Neural-network predictions for known or invented materials (not simulated directly):

Compound, Symmetry, Case, Method, Remark, Result
monolayer MoSSe (Se side down) on Pb(100), -, -, ML-r2SCAN+rVV10, -, W_ad (unrelaxed) 0.38 J/m^2
interface between Al(001) and Li2O(111) (antifluorite type), -, -, ML-r2SCAN+rVV10 with HSE06 band edges, -, n-type Schottky barrier 5.00 eV
Zr2Ga2O7, #12, -, ML-HSE06, -, high-frequency dielectric constant 3.55
amorphous Ge77Zr23 oxide, -, -, ML-r2SCAN, a learned potential made the glass, static dielectric constant 8.5
amorphous As11Te64Se25 (at.%), -, -, ML-HSE06, a learned potential made the glass, predicted band gap (tail states excluded) 1.31 eV
Ge4AsSe3, #166, -, ML-r2SCAN, -, K_0 33.1 GPa
CuK2Br3, #62, -, ML-r2SCAN+rVV10, -, hole effective mass m_h* 6.8 m_0
P4/nmm ZrSiSe(001) on F-43m GaSb(111)A, -, -, ML-r2SCAN+rVV10 with HSE06 band edges, this method failed a lab check, n-type Schottky barrier 0.75 eV
Fm-3m VN(100) on Pnma Sb2Se3(100), -, -, ML-r2SCAN+rVV10 with HSE06 band edges, this method failed a lab check, n-type Schottky barrier -0.01 eV
interface between K(110) and ZrO2(100) (polar orthorhombic hafnia structure), -, -, ML-r2SCAN+rVV10, this method failed a lab check, ideal work of separation (W_sep) 0.61 J/m^2
interface between Au(001) and LaScO3(010) (orthorhombic perovskite type), -, -, ML-r2SCAN+rVV10, this method failed a lab check, ideal work of separation (W_sep) 1.13 J/m^2
AgBaBSe3 (001) surface, #12, from the bulk band edges, ML-HSE06, -, E_vac − E_VBM 5.19 eV
Sr0.5Ca0.5HfO3/KNbO3 on SrTiO3(001), -, -, an ML model of a dielectric-dependent hybrid+SOC, this method failed a lab check, conduction-band offset (KNbO3 minus Sr0.5Ca0.5HfO3) -3.24 eV
Pt2RhLa4, #12, -, ML-r2SCAN, -, K_0 51.3 GPa
YGe3N3 (001) surface, #5, -, ML-PBEsol, -, surface formation energy 0.88 J/m^2
NiYSi (010) surface, #63, -, ML-r2SCAN, -, surface formation energy 1.27 J/m^2
Ti2Cu3 deposited on 6H-SiC(000-1), -, -, ML-r2SCAN, -, interfacial energy σ 1.10 J/m^2
Np4Pb8S5O15, Pmmn, -, ML-r2SCAN+U, -, electron effective mass 6.9 m_0
TiAl15Y16O48, #2, temp. 300 K, ML-r2SCAN, -, κ_L (isotopically pure) 8.2 W/mK
RuAlSr4O8, #65, -, ML-r2SCAN, -, optical dielectric constant calculated with r2SCAN 4.80
interface between Pb(111) and B2O3(01−11) (trigonal boria type), -, -, ML-r2SCAN+rVV10, this method failed a lab check, ideal work of separation (W_sep) 0.22 J/m^2
orthorhombic Co2Si(100) on a rhombohedral MgAl2Se4(0001) substrate, -, -, ML-r2SCAN+rVV10 with HSE06 band edges, this method failed a lab check, n-type Schottky barrier 0.29 eV
"amorphous Ta2O5–SiO2–Sc2O3 (32.9 mol% Ta2O5, 60.1 mol% SiO2, 7 mol% Sc2O3)", -, -, ML-HSE06, a learned potential made the glass, predicted band gap including tail states 5.01 eV
Ga2MgY3, #164, -, ML-r2SCAN+rVV10, -, K_0 63 GPa
Au2BaGeSe4, #23, -, ML-r2SCAN and r2SCAN+rVV10, -, low-frequency dielectric constant 13.0
"hexagonal Hf5Si3(10-10) on an orthorhombic LaInO3(001) substrate, coincidence cell 2", -, -, ML-r2SCAN+rVV10 with HSE06 band edges, this method failed a lab check, n-type Schottky barrier 0.82 eV
Ir4Pd3Sn, P4/mmm, (110) surface, ML-r2SCAN, -, work function 4.97 eV
Cmcm V2B3(010) on F-43m CdS(110), -, -, ML-r2SCAN+rVV10 with HSE06 band edges, this method failed a lab check, n-type Schottky barrier 0.06 eV
"junction between Cd0.5Hg0.5S and GaSb0.5As0.5, (001) orientation, at the in-plane lattice constant of GaSb", -, -, ML-HSE06+SOC, this method failed a lab check, conduction-band offset (GaAs0.5Sb0.5 minus Hg0.5Cd0.5S) 0.56 eV
RuLaCa2O6, #148, -, ML-HSE06, -, predicted band gap 2.62 eV
Li5Nb4Sc (103) surface, #71, -, ML-r2SCAN, -, work function 3.23 eV
a-ZrO2 with an IrSr metal gate, -, -, ML-r2SCAN, a learned potential made the glass; this method failed a lab check, "effective gate work function φ_m,eff 3.58 eV"